Estimates, from a fitted model

# ML-estimated band gap [eV]; ML-estimated enthalpy of formation [eV/atom]; ML-estimated maximum zone-centre phonon frequency [cm-1]; ML-estimated bulk modulus [GPa]
CsCr3Se5: 0.9 -0.9 289 51
K3MoClO4 (P4/nmm, tetragonal): 4.6 -2.2 899 25.1
CdGaSbSe: 1.0 -0.43 227 55
NaPPb3O9 (P-6c2, hexagonal): 2.6 -1.5 946 86
HfSe0.4S2.6: 1.9 -1.5 469 47.4
Sm4Ge3S12: 2.5 -1.5 421 54
K2Mg0.08Ca0.92Se2: 3.2 -1.7 221 25.9
Ba2MnFeClO5: 1.6 -2.5 729 74
TbPrTe3 (Cmcm, orthorhombic): 0.9 -1.7 171 51
K3Ga2As3: 1.2 -0.55 262 26.5
Ag3PSe4: 1.6 -0.17 409 40.3
(H3O)CsSO4: 7.1 -1.5 2880 17.5
Sc2SnB12O23: 5.3 -2.8 1564 97
CeTeCl: 1.6 -2.2 209 57
Ge2Sb2Te4S: 0.65 -0.21 231 39.4
Pr1.9Eu0.1O3: 4.2 -3.7 520 130